Provenance: each value below was estimated by a machine-learned model emulating the named method, and none was calculated or measured. Some random noise has been added.

The short answer is that the ML-r2SCAN relaxed film-substrate work of separation for the Al(111)/HfSi2(101) (C49 structure) interface with B at a coverage of 0.40 ML (remark: not checked against measurements) is 2.07 J/m².
The ML-r2SCAN+rVV10 number for the relaxed work of separation (cost per unit area of detaching the film, with the impurity on the more favourable face) of an interface holding 9.1 atoms/nm² of Zr between Au(001) and C-ended tungsten carbide-type WC(0001) (remark: this method has passed no lab check, and failed one on pairs that react) is 3.5 J/m².
With exchange and correlation described by ML-r2SCAN+rVV10, the work of separation (relaxed separated slabs minus the joined interface, per unit area, with the impurity on its preferred side) for the Ir(111)/Ti-ended Mn5Si3-type Ti5Si3(10-11) stack with F at an areal density of 9.0 nm^-2 between the layers (remark: this method has passed no lab check, and failed one on pairs that react) is about 1.7 J/m2.
Next is the Ag(001)/tugarinovite-type WO2(111) boundary decorated with 4.6 atoms of B per square nanometre (remark: not checked against measurements), where ML-r2SCAN puts the work of separation (relaxed separated slabs minus the joined interface, per unit area, with the impurity on its preferred side) at 1.2 J/m².
For the work of separation for the Os(0001)-on-tetragonal zirconia-type HfO2(101) interface carrying C at an areal density of 13.4 nm^-2 (remark: this method failed a lab check: a work of adhesion's change between two substrates), the ML-r2SCAN+rVV10 value is 1.1 J/m2.
The ML-r2SCAN value of the separation energy per unit area (after relaxation, impurity kept on the side that minimizes the energy) for Cd(0001) bonded to β-YF3-type YF3(010) with 6.0e14 O atoms per square centimetre in between (remark: not checked against measurements) is about 0.6 J/m2.
In the ML-r2SCAN description of the RuAl(110)/YF3(001) (β-YF3 structure) junction incorporating 4.6 atoms of O per square nanometre (remark: not checked against measurements), the impurity-modified work of separation is about 0.7 J/m².
